The following values are all machine-learning estimates of the named functional's results, rather than calculations or measurements. Some random noise has been added.

Estimated association energy (positive = bound) for neutral defects for interstitial Co next to interstitial Mn in diamond-cubic Ge (Fd-3m) (ML-predicted HSE06): 1.3 eV.
Within the ML-predicted HSE06 approximation, the association energy for neutral defects (energy released on pairing) for the Liᵢ-Ptᵢ associate in diamond cubic silicon takes the value 0.8 eV.
Using ML-predicted HSE06, we find that the binding energy (positive if they attract) (between neutral defects) for the Au–Pd complex (Au_Si–Pd_Si) in zinc blende SiGe (compositionally ordered alloy) is 0.59 eV.
The ML-predicted HSE06 data give the attachment energy (one extra neutral interstitial joining a neutral cluster, positive if bound) for the complex formed when an extra nickel atom between lattice sites joins a complex of one vacancy and four Bi on adjoining lattice sites in Si as 0.5 eV.
Our ML-predicted HSE06 estimate of the binding energy (positive if they attract) (between neutral defects) for an O–Au defect pair (O_Ge–Au_Ge) in diamond-cubic Ge (No. 227) is 1.20 eV.
ML-predicted HSE06 | a defect pair of S in an interstitial position and Ru in an interstitial position (Sᵢ–Ruᵢ) in diamond-cubic germanium | binding energy for neutral pair from neutral constituents (positive means attraction) | 1.36 eV
As for a defect pair of a substitutional La dopant and a substitutional Be dopant in Si (silicon), the binding energy (positive if they attract) (between neutral defects) with ML-predicted HSE06 comes out at about 1.7 eV.
In this work, the binding energy (positive if they attract) (between neutral defects) for Mo on Ge's site next to interstitial Cl in diamond-cubic Ge (Fd-3m) at the ML-predicted HSE06 level is 1.12 eV.
The ML-predicted HSE06 value of the incremental binding energy (separate cluster and interstitial minus the combined complex, all neutral) for one aluminum atom in an interstitial position added to a single Sn3V defect in diamond cubic Si is about 3.5 eV.
In the case of the B_i defect trapped by a single N3V defect in diamond cubic silicon (Fd-3m, No. 227), the neutral-interstitial binding energy from ML-predicted HSE06 is about 3.1 eV.
The ML-predicted HSE06 incremental binding energy (separate cluster and interstitial minus the combined complex, all neutral) for a monovacancy with two Sn substituted in its first shell in Ge with an extra hafnium atom between lattice sites attached is about 2.49 eV.
The ML-predicted HSE06 value of the pairing energy for neutral defects (positive means attraction) for the Co–Cr complex (Co_Si–Cr_i) in zinc-blende SiGe (an ordered alloy) is 2.41 eV.
The predicted total cluster binding energy for a monovacancy with three Se and one Zn substituted in its first shell in diamond cubic Si (remark: all defects neutral), using ML-predicted HSE06, is 10.2 eV.
Within ML-predicted HSE06, the complex binding energy for neutral defects (positive if bound) for the Y_Si–H_Ge pair in zincblende Si₀.₅Ge₀.₅ (F4̄3m, No. 216, an ordered alloy) comes to 3.2 eV.
